{"formula": "Fr₆Mn₃Cl₁₄", "sg": "P3, no. 143", "xc": "ML-r2SCAN+U+rVV10 shifted to the HSE06 gap", "RI at 589 nm": 1.7}
{"formula": "Y₃AlGe₂PdRh₄", "sg": "P4̄m2, no. 115", "xc": "ML-r2SCAN", "interband part of Im ε(ω) at a photon energy of 5 eV": 8.0}
{"formula": "TiC (001) (rock salt type)–Ni (001) interface", "xc": "ML-r2SCAN+rVV10", "remark": "this method failed a lab check", "adhesion work (no more than twice the surface energy of the metal) [J m-2]": 3.6}
{"formula": "Cs4Li7MgBi4", "sg": "P-43m", "xc": "ML-r2SCAN", "−ε_1/ε_2 at 633 nm": 0.0}